crystal	symmetry	method	G-modulus [GPa]
orthorhombic HfWCo$_3$Ga	Cmc2$_1$	ML-r2SCAN	91
triclinic C$_{16}$H$_{13}$Cl$_2$P	P$\bar{1}$	ML-r²SCAN+rVV10	4.6